Machine-learning estimates (not calculations).

| Crystal | Functional | Remark | E [GPa] |
|---|---|---|---|
| amorphous Ni63B20Ti17 oxide | ML-r2SCAN+rVV10 | a learned potential made the glass | 98 |
| amorphous Si0.56Zr0.16Zn0.14P0.14O1.93 | ML-r2SCAN+rVV10 | a learned potential made the glass | 66 |
| amorphous Zr0.66Ta0.31Nb0.03O2.17 | ML-r2SCAN+rVV10 | a learned potential made the glass | 123 |
| amorphous C52Ta20Y28 (2.998 g/cc) | ML-r2SCAN+rVV10 | a learned potential made the glass | 236 |
| amorphous AlZrSrSiOxNy (Al:Zr:Sr:Si = 36:29:20:15, O:N = 75:25) | ML-r2SCAN+rVV10 | a learned potential made the glass | 110 |
| amorphous Al0.43Si0.33Lu0.24O1.665 | ML-r2SCAN+rVV10 | a learned potential made the glass | 103 |
| amorphous Co15Cu17Fe68 | ML-DFT (r2SCAN) | a learned potential made the glass; the modulus is about 15% above a fully relaxed glass's | 141 |
| amorphous Sb40P40Se20 | ML-r2SCAN+rVV10 | a learned potential made the glass | 30 |
| amorphous B22C6Fe57Ge15 | ML-DFT (r2SCAN) | a learned potential made the glass; the modulus is about 15% above a fully relaxed glass's | 158 |
| amorphous Si81W19 oxynitride with 55% N | ML-r2SCAN+rVV10 | a learned potential made the glass | 153 |
| amorphous Ge43In7Se50 | ML-r2SCAN+rVV10 | a learned potential made the glass | 32 |
| amorphous Si0.55La0.38Mg0.07O1.74 | ML-r2SCAN+rVV10 | a learned potential made the glass | 77 |
| amorphous Si0.64Al0.15B0.14Ca0.07O1.785 | ML-r2SCAN+rVV10 | a learned potential made the glass | 62 |
| amorphous Y75Zr14Si7Lu4 oxide | ML-r2SCAN+rVV10 | a learned potential made the glass | 115 |
| amorphous Ge9Sb13Se78 | ML-r2SCAN+rVV10 | a learned potential made the glass | 15 |
| amorphous H42N38Ge20 at 2.031 g/cm³ | ML-r2SCAN+rVV10 | a learned potential made the glass | 76 |